To the reader: each result here is what a machine-learned model estimates the named functional would give, not a calculation or measurement. Some random noise has been added.

Using ML-predicted DFT (r2SCAN), we find that the relaxed work of separation for Zn(0001) bonded to Al2O3(0001) (corundum type) with a sheet density of 1.2e15 Cl atoms per cm² in between (remark: not checked against measurements) is 0.5 J m-2.
Checked the ML-predicted r2SCAN+rVV10 relaxed separation energy per unit area for an overlayer of In(101) on rock salt-structured NaF(001) with Si impurities at 2.6e14 cm⁻² at the buried interface (remark: this method failed a lab check: a work of adhesion's change between two substrates) and got 0.20 J m-2.
Within the ML-predicted DFT (r2SCAN) approximation, the interfacial work of separation (both surfaces relaxed, impurity retained by the one that binds it more strongly) for Pd(111) in contact with WC-ended ζ-Fe2N-structured W2C(110) across an interface containing 5.0 S atoms per square nanometre (remark: not checked against measurements) takes the value 1.7 J m-2.
Entry for W(110) on B-type pentoxide-structured Nb2O5(111) with S at 6.9 atoms per nm² trapped beneath the film (remark: not checked against measurements): ML-predicted DFT (r2SCAN) relaxed work of separation (impurity left on the energetically preferred surface) = 0.1 J m-2.
The ML-predicted DFT (r2SCAN) data give the work of adhesion (energy per area to part the interface into relaxed surfaces, leaving the impurity where the energy is lower) for baryte-structured BaSO4(100) covered first with 0.60 ML of S and then with Au(111) (remark: not checked against measurements) as 0.04 J m-2.
For TiN(001) on fluorite-structured ThO2(110) with P at 3.8 atoms per nm² between them (remark: this method failed a lab check: a work of adhesion's change between two substrates), the relaxed separation energy per unit area at the ML-predicted r2SCAN+rVV10 level of theory is 0.9 J m-2.
The entry for an overlayer of Co(0001) on rock salt-structured BaO(001) with 0.20 ML of Zr at the buried interface (remark: not checked against measurements) records the ML-predicted DFT (r2SCAN) relaxed work of separation (impurity left on the energetically preferred surface) as 1.4 J m-2.
Next is the Nb(110)/YB-ended aluminium diboride-structured YB2(11-21) boundary decorated with 1.4e15 Mn atoms per square centimetre (remark: not checked against measurements), where ML-predicted DFT (r2SCAN) puts the relaxed interfacial work of separation at 4.8 J m-2.
At the ML-predicted DFT (r2SCAN) level, the relaxed interfacial work of separation for HfO2(110) (polar orthorhombic hafnia type) coated with TiAl(101), with 10.3 B atoms per square nanometre at the boundary (remark: not checked against measurements) is 1.6 J m-2.
The ML-predicted r2SCAN+rVV10 result for the relaxed work of separation of a film of Bi(0001) on Ti-ended aluminium diboride-structured TiB2(0001) with N at an areal density of 3.2 nm^-2 at the interface (remark: this method has passed no lab check, and failed one on pairs that react) is 1.6 J m-2.
For Al3Sc(111) on Al-ended 211 MAX-structured Ta2AlC(0001) with 3.8e14 F atoms per square centimetre between them (remark: this method has passed no lab check, and failed one on pairs that react), the relaxed film-substrate work of separation expected from ML-predicted r2SCAN+rVV10 is 1.80 J m-2.
For reference, the ML-predicted DFT (r2SCAN) relaxed adhesion energy (work per area to split the interface, minimized over which surface keeps the impurity) for rhombohedral oxyfluoride-structured YOF(0001) coated with Pt(111), with 6.9e14 B atoms per square centimetre at the boundary (remark: not checked against measurements) is 0.5 J m-2.
Using ML-predicted r2SCAN+rVV10, we find that the film-substrate work of separation (including relaxation, with the impurity remaining on the surface where it is more stable) for the Ti(0001)/BaO-ended cubic perovskite-structured BaZrO3(001) boundary decorated with S at an areal density of 11.4 nm^-2 (remark: this method failed a lab check: a work of adhesion's change between two substrates) is 1.1 J m-2.
Note on Pb(001) deposited over B at a coverage of 1.38 ML on FeSi-structured RhSi(110) (remark: not checked against measurements): separation energy per unit area (after relaxation, impurity kept on the side that minimizes the energy) with ML-predicted DFT (r2SCAN) is 0.58 J m-2.
Turning to TiSi2(010) (C54 type) coated with Ru(0001), with 7.4 atoms of O per square nanometre at the boundary (remark: this method has passed no lab check, and failed one on pairs that react), the ML-predicted r2SCAN+rVV10 relaxed separation work amounts to about 2.4 J m-2.
The relaxed work of adhesion obtained with ML-predicted r2SCAN+rVV10 for a film of NiAl(110) on fluorite-structured ThO2(111) with Si at an areal density of 7.4 nm^-2 at the interface (remark: this method failed a lab check: a work of adhesion's change between two substrates) is about 1.2 J m-2.
